Q: What does ML-r²SCAN+rVV10 with HSE06 band edges give for the Pb (100)/PtTe₂ monolayer contact (remark: this method failed a lab check)?
A: The n-type Schottky barrier height is 0.66 eV.

Q: What does ML-r²SCAN+rVV10 with HSE06 band edges give for the VS₂/MoSSe monolayer (Se side down) contact (remark: this method failed a lab check)?
A: The n-type Schottky barrier height is 1.66 eV.

Q: What does ML-r²SCAN+rVV10 with HSE06 band edges give for monolayer HfSe2 on Y(0001) (remark: this method failed a lab check)?
A: The n-type Schottky barrier height is 0.17 eV.

Task: estimate the ML-r²SCAN+rVV10 with HSE06 band edges result for the Co (10-10)/WSi₂N₄ monolayer contact (remark: this method failed a lab check).
Answer: n-type Schottky barrier height 0.54 eV